MgGa2Ag2SnSe6 (I-4), at 300 K / ML-DFT (r2SCAN) / isotopically pure κ_ph: 0.59 W/(m·K)
SrIn2N2 (R-3m) / ML-DFT (r2SCAN) / isotopically pure average lattice thermal conductivity at room temperature (r2SCAN, BTE): 14.5 W/(m·K)